ML-r²SCAN gives orthorhombic CdGeSe3 (space group C2221) a c_V(298 K) of 0.282 kJ/(kg K). ML-r²SCAN predicts that Mg2CaBe2S5 (space group P-1) has a c_V(298 K) of 0.790 kJ/(kg K). ML-r²SCAN gives monoclinic Na2Li4ZrI6O36 (space group P21) a c_V(298 K) of 0.590 kJ/(kg K). ML-r²SCAN predicts that Zn3GaB6AsO12 (space group P-1) has a c_V(298 K) of 0.567 kJ/(kg K). ML-r²SCAN gives Hf5Ni3 (space group P63/mcm) a c_V(298 K) of 0.181 kJ/(kg K). ML-r2SCAN+rVV10 gives Si4H5FO2 (space group P21/c) a c_V(298 K) of 0.99 kJ/(kg K). ML-r²SCAN predicts that tetragonal yttrium orthovanadate (YVO4) (space group I41/amd) has a c_V(298 K) of 0.539 kJ/(kg K). ML-r2SCAN+rVV10 gives monoclinic InIrCl6 (space group C2/m) a c_V(298 K) of 0.353 kJ/(kg K).